A fitted model's guesses for real and hypothetical materials

## amorphous N81B19
ML-r²SCAN results
remark: a learned potential made the glass
formation energy: -0.57 eV/atom

## Zr$_2$RuSN$_2$O$_{10}$ in I-4m2
ML-r²SCAN results
mean electron effective mass: 2.9 m_e

## ZnS0.9375Te0.0625/AlP on GaAs(001)
ML-HSE06+SOC results
remark: this method failed a lab check
hole barrier from the first layer into the second: -0.21 eV

## MgCrIn$_7$SiGe in Pnma
ML-r²SCAN results
shear modulus: 19.5 GPa